ML estimates for known or invented materials.

When Mo_As in Ta4Co5As5 [I-4, no. 82] (growth conditions giving the lowest defect formation energy) is calculated with ML-r2SCAN with HSE06 band edges (remark: further charges may be stable), the formation energy with Fermi level in mid gap is 2.48 eV.
We ran ML-r2SCAN with HSE06 band edges on Bi vacancy in Ca3BiN [Pm-3m] (in the growth that favours it most) (remark: further charges may be stable) and found that its formation energy with Fermi level in mid gap is 0.51 eV.
We ran ML-r2SCAN with HSE06 band edges on Cl on O's site in Bi2O3 [Pbcn] (in the growth that favours it most) (remark: further charges may be stable) and found that its formation energy with Fermi level in mid gap is 0.92 eV.
We ran ML-r2SCAN with HSE06 band edges on K_Ba in ordered Ba1.5Ca0.5Si [Ibam, no. 72] (growth conditions giving the lowest defect formation energy) (remark: further charges may be stable) and found that its formation energy with Fermi level in mid gap is 0.60 eV.
We ran ML-r2SCAN with HSE06 band edges on H_i in Mg3ZnCd2P4 [P-1, no. 2] (growth conditions giving the lowest defect formation energy) (remark: further charges may be stable) and found that its formation energy with Fermi level in mid gap is 1.36 eV.
We ran ML-r2SCAN with HSE06 band edges on O_i in Pb2GeO4 (lead orthogermanate) [P21/c, no. 14] (growth conditions giving the lowest defect formation energy) (remark: further charges may be stable) and found that its formation energy with Fermi level in mid gap is 1.38 eV.
When Er on Sb's site in LaSbO4 [P21/c] (in the growth that favours it most) is calculated with ML-r2SCAN with HSE06 band edges (remark: further charges may be stable), the formation energy with Fermi level in mid gap is 1.60 eV.
We ran an ML model of the study of a defect (r2SCAN+rVV10, against HSE06's band edges) on Pd_i in BiSbTe3 [P2/m, no. 10] (remark: further charges may be stable) and found that its defect's formation energy in mid-gap, under the growth that favours it is 1.04 eV.
When interstitial Hf in Hf3TiO8 [P-1] (in the growth that favours it most) is calculated with ML-r2SCAN with HSE06 band edges (remark: further charges may be stable), the formation energy with Fermi level in mid gap is 0.30 eV.
We ran an ML model of the study of a defect (r2SCAN, against HSE06's band edges) on Cl_i in Cd2GeAs4 [Pnma, no. 62] (remark: further charges may be stable) and found that its defect's formation energy in mid-gap, under the growth that favours it is 2.06 eV.
When Ga_P in BaCuGaP2 [Cccm, no. 66] (growth conditions giving the lowest defect formation energy) is calculated with ML-r2SCAN with HSE06 band edges (remark: further charges may be stable), the formation energy with Fermi level in mid gap is 1.77 eV.
We ran ML-r2SCAN with HSE06 band edges on interstitial Ni in TiSiO4 [F-43m] (in the growth that favours it most) (remark: further charges may be stable) and found that its formation energy with Fermi level in mid gap is 2.22 eV.